Estimates for ideal, clean interfaces

Within ML-predicted r²SCAN+rVV10, Fm-3m Th(100) on Fm-3m Au(100) is found to have a W_sep of 3.54 J/m2.
cubic CrN(100)/layered hexagonal MgMoN₂(101̄2) was studied in ML-predicted r²SCAN+rVV10, where its W_sep equals 2.04 J/m2.
chalcopyrite CaGeN₂(001)/t-ZrO₂(100) was studied in ML-predicted r²SCAN+rVV10, where its W_sep equals 2.09 J/m2.
Within ML-predicted r²SCAN+rVV10, tetragonal PaAs₂(001)/cubic LaPd₃(100) is found to have a W_sep of 3.18 J/m2.
Within ML-predicted r²SCAN+rVV10, cubic AcH₂(110)/cubic AlSb(110) (remark: this method failed a lab check: work of separation) is found to have a W_sep of 1.53 J/m2.
the interface between Y(0001) and corundum-type Al₂O₃(011̄2) was studied in ML-predicted r²SCAN+rVV10 (remark: this method failed a lab check: a work of adhesion's change between two substrates), where its W_sep equals 1.82 J/m2.
Within ML-predicted r²SCAN+rVV10, face-centered cubic Pd(100)/cubic Sc₂O₃(100) (remark: this method failed a lab check: work of separation) is found to have a W_sep of 1.48 J/m2.
orthorhombic PdSi(011)/rhombohedral LiCoO₂(101̄4) was studied in ML-predicted r²SCAN+rVV10 (remark: this method failed a lab check: work of separation), where its W_sep equals 1.97 J/m2.
body-centered cubic Na(111)/cementite-type Cr₃C(010) was studied in ML-predicted r²SCAN+rVV10, where its W_sep equals 1.5 J/m2.
cubic ZnGa₂O₄(110)/orthorhombic SrZrO₃(001) was studied in ML-predicted r²SCAN+rVV10, where its W_sep equals 2.65 J/m2.
Within ML-predicted r²SCAN+rVV10, D03-ordered Fe₃Al(100)/hexagonal ScB₂(112̄0) is found to have a W_sep of 4.36 J/m2.
hexagonal CaIn₂P₂(0001)/orthorhombic Cs₂S₃(110) was studied in ML-predicted r²SCAN+rVV10, where its W_sep equals 0.62 J/m2.
hexagonal MoN(101̄1)/trigonal GeO₂(101̄0) was studied in ML-predicted r²SCAN+rVV10 (remark: this method failed a lab check: work of separation), where its W_sep equals 3.12 J/m2.
Within ML-predicted r²SCAN+rVV10, tetragonal Sn(100)/tetragonal Ti₅Si₄(101) is found to have a W_sep of 2.17 J/m2.
the interface between CuAu(101) and HfC(110) was studied in ML-predicted r²SCAN+rVV10 (remark: this method has passed no lab check, and failed one on pairs that react), where its W_sep equals 3.64 J/m2.
Within ML-predicted r²SCAN+rVV10, V(110) on LaGaO3(010) (orthorhombic perovskite structure) (remark: this method failed a lab check: a work of adhesion's change between two substrates) is found to have a W_sep of 4.13 J/m2.